At the ML-r²SCAN level, the orthorhombic Ba2Au2Cd(010) surface (space group Immm, no. 71) shows a vacuum work function of 2.7 eV.

According to ML-r²SCAN, the orthorhombic Zr5Ga13Ge2(100) surface (space group Immm, no. 71) has a vacuum work function of 4.2 eV.